Surrogate-model predictions

Pm-3m ScRh3(110) on Pnnm PtGe2(010) was studied in ML-estimated r2SCAN+rVV10, where its ideal work of separation (W_sep) equals 3.59 J/m². Within ML-estimated r2SCAN+rVV10, cubic FeNi3 (110)/orthorhombic BaMgF4 (010) (remark: this method failed a lab check: work of separation) is found to have an ideal work of separation (W_sep) of 0.6 J/m². orthorhombic Ga (111)/cubic YbHg (100) was studied in ML-estimated r2SCAN+rVV10, where its ideal work of separation (W_sep) equals 2.29 J/m². P-62m CaP(10-10) on I-42d CuGaS2(101) was studied in ML-estimated r2SCAN+rVV10, where its ideal work of separation (W_sep) equals 1.1 J/m². hexagonal Zr5Si3 (10-10)/tetragonal FePd (001) was studied in ML-estimated r2SCAN+rVV10, where its ideal work of separation (W_sep) equals 4.1 J/m². cubic NdS (100)/hexagonal Cr2AlC (10-10) was studied in ML-estimated r2SCAN+rVV10, where its ideal work of separation (W_sep) equals 1.3 J/m². Within ML-estimated r2SCAN+rVV10, hexagonal YB2 (10-10)/trigonal BaSb2O6 (10-11) (remark: this method failed a lab check: work of separation) is found to have an ideal work of separation (W_sep) of 3.12 J/m². P-3m1 SrMg2N2(0001) on Cmc21 HfGeTe4(010) was studied in ML-estimated r2SCAN+rVV10, where its ideal work of separation (W_sep) equals 0.32 J/m². Within ML-estimated r2SCAN+rVV10, tetragonal Pd4Se (001)/cubic Ta (110) is found to have an ideal work of separation (W_sep) of 4.78 J/m². hexagonal Ti5Si3 (10-10)/cubic Pd (111) was studied in ML-estimated r2SCAN+rVV10, where its ideal work of separation (W_sep) equals 5.15 J/m². Within ML-estimated r2SCAN+rVV10, cubic Mo (110)/hexagonal PtSb (10-11) is found to have an ideal work of separation (W_sep) of 3.39 J/m². tetragonal Mo2N (101)/cubic Ar (110) was studied in ML-estimated r2SCAN+rVV10 (remark: this method failed a lab check: work of separation), where its ideal work of separation (W_sep) equals 0.26 J/m².